# A fitted model's guesses for real and hypothetical materials (not simulated directly)

1. SrAl2O4 (space group P21), Mg on Al's site: ML-HSE06 hybrid DFT (remark: further charges may be stable) transition level above valence band (0/-1) 1.0 eV
2. (21-30) Ti6O3P6 surface (space group P63/m): ML-r2SCAN+rVV10 surface energy 0.9 J/m²